Surrogate-model predictions

Q: What does ML-r²SCAN+rVV10 give for Pt (111) deposited on CsPbF3 (110) (remark: this method failed a lab check: work of separation)?
A: The work of separation W_sep is 0.76 J m⁻².

Task: estimate the ML-r²SCAN+rVV10 result for TiB (101) deposited on Th (110).
Answer: work of separation W_sep 3.22 J m⁻²

Task: estimate the ML-r²SCAN+rVV10 result for LaRh2 (110) deposited on Cu3Au (110).
Answer: work of separation W_sep 3.66 J m⁻²

Q: What does ML-r²SCAN+rVV10 give for BaMg2As2 (0001) deposited on hexagonal MoTe2 (0001)?
A: The work of separation W_sep is 0.38 J m⁻².

Q: What does ML-r²SCAN+rVV10 give for NbPd3 (112) deposited on tetragonal PbTiO3 (100) (remark: this method failed a lab check: work of separation)?
A: The work of separation W_sep is 1.71 J m⁻².

Q: What does ML-r²SCAN+rVV10 give for Ta3Al2C (110) deposited on SrPo (100) (remark: this method failed a lab check: work of separation)?
A: The work of separation W_sep is 1.1 J m⁻².

Q: What does ML-r²SCAN+rVV10 give for Ga(010) on HfC(110) (rock salt structure) (remark: this method has passed no lab check, and failed one on pairs that react)?
A: The work of separation W_sep is 3.1 J m⁻².

Q: What does ML-r²SCAN+rVV10 give for the orthorhombic perovskite-structured LaInO3 (100)/Bi (0001) interface (remark: this method failed a lab check: a work of adhesion's change between two substrates)?
A: The work of separation W_sep is 0.5 J m⁻².

Q: What does ML-r²SCAN+rVV10 give for CdCN2 (01-12) deposited on Ag2ZnSnS4 (001)?
A: The work of separation W_sep is 0.52 J m⁻².

Task: estimate the ML-r²SCAN+rVV10 result for Zr3Al3C5 (0001) deposited on KH (100) (remark: this method failed a lab check: work of separation).
Answer: work of separation W_sep 0.83 J m⁻²

Q: What does ML-r²SCAN+rVV10 give for Fm-3m CoSi2(111) on Cmcm Zr3AlN(010)?
A: The work of separation W_sep is 4.11 J m⁻².

Task: estimate the ML-r²SCAN+rVV10 result for I41/amd Sn(101) on P42/mnm MgH2(110) (remark: this method failed a lab check: work of separation).
Answer: work of separation W_sep 0.54 J m⁻²

Task: estimate the ML-r²SCAN+rVV10 result for Ag2BaS2 (10-11) deposited on CsF (100).
Answer: work of separation W_sep 0.48 J m⁻²

Q: What does ML-r²SCAN+rVV10 give for Pnnm FeP2(010) on F-43m GaP(110)?
A: The work of separation W_sep is 1.14 J m⁻².

Q: What does ML-r²SCAN+rVV10 give for Ni3Si (111) deposited on Ti3O (0001)?
A: The work of separation W_sep is 5.33 J m⁻².

Task: estimate the ML-r²SCAN+rVV10 result for Ti5Se4 (100) deposited on cubic GaN (110) (remark: this method failed a lab check: work of separation).
Answer: work of separation W_sep 0.74 J m⁻²

Task: estimate the ML-r²SCAN+rVV10 result for Dy (0001) deposited on Cs2SnCl6 (111) (remark: this method failed a lab check: work of separation).
Answer: work of separation W_sep 1.55 J m⁻²

Q: What does ML-r²SCAN+rVV10 give for P4/mmm TiAl(101) on Pnma GdScO3(110) (remark: this method failed a lab check: work of separation)?
A: The work of separation W_sep is 2 J m⁻².

Q: What does ML-r²SCAN+rVV10 give for Fd-3m NdMg2(110) on P4/mmm PdHg(110)?
A: The work of separation W_sep is 2.32 J m⁻².

Task: estimate the ML-r²SCAN+rVV10 result for P6/mmm VB2(10-11) on P63/mmc Zr2InN(0001).
Answer: work of separation W_sep 4.28 J m⁻²

Q: What does ML-r²SCAN+rVV10 give for Fm-3m HfB12(110) on P63/mmc Cd(0001)?
A: The work of separation W_sep is 1.81 J m⁻².

Q: What does ML-r²SCAN+rVV10 give for BaO2 (001) deposited on TiPtGe (100)?
A: The work of separation W_sep is 0.86 J m⁻².

Q: What does ML-r²SCAN+rVV10 give for R3m NiS(11-20) on I4/mmm Ba2ZnN2(001) (remark: this method failed a lab check: work of separation)?
A: The work of separation W_sep is 1.22 J m⁻².

Task: estimate the ML-r²SCAN+rVV10 result for PrMg2 (111) deposited on AlGaN2 (010) [wurtzite (10-10)] (remark: this method failed a lab check: work of separation).
Answer: work of separation W_sep 2.64 J m⁻²

Task: estimate the ML-r²SCAN+rVV10 result for Sn (101) deposited on Ti3Al (0001).
Answer: work of separation W_sep 2.78 J m⁻²

Q: What does ML-r²SCAN+rVV10 give for MgAu (110) deposited on SrZn2P2 (0001) (remark: this method failed a lab check: work of separation)?
A: The work of separation W_sep is 1.11 J m⁻².

Q: What does ML-r²SCAN+rVV10 give for Mg (0001) deposited on CuCl (100) (remark: this method failed a lab check: work of separation)?
A: The work of separation W_sep is 1.19 J m⁻².

Task: estimate the ML-r²SCAN+rVV10 result for Ni3Si (111) deposited on Nb5Ge3 (110).
Answer: work of separation W_sep 4.14 J m⁻²

Task: estimate the ML-r²SCAN+rVV10 result for CuAu (001) deposited on BiOCl (001) (remark: this method failed a lab check: work of separation).
Answer: work of separation W_sep 0.68 J m⁻²

Q: What does ML-r²SCAN+rVV10 give for CaMoO4 (101) deposited on Si (111)?
A: The work of separation W_sep is 1.21 J m⁻².

Task: estimate the ML-r²SCAN+rVV10 result for C2/m TiO(201) on Cmcm ScSi(010).
Answer: work of separation W_sep 1.93 J m⁻²

Task: estimate the ML-r²SCAN+rVV10 result for PbF2 (110) deposited on SrCl2 (110).
Answer: work of separation W_sep 0.54 J m⁻²